Calculated results with some random noise added

B on Si's site next to interstitial K in alpha-quartz SiO2 (space group P3221) was studied in approximate HSE06 (remark: the host may rearrange around B_Si–K_i(-2); some electrons of B_Si–K_i(-2) may be the host's own), where its (-2/0) defect level above the top of the valence band equals 7.26 eV.
Within approximate HSE06, a complex of Al-site Y and Al-site B in AlN is found to have a (0/+1) defect level above the top of the valence band of 0.7 eV.